Estimates for ideal, clean interfaces

Crystal & Theory & Work per unit area to separate the interface into two free surfaces [J/m²] \\
\hline
P6$_{3}$/mmc Hf(10$\bar{1}$1)/Pm$\bar{3}$m CuAu$_{3}$(100) interface & ML-r2SCAN+rVV10 & 4.22 \\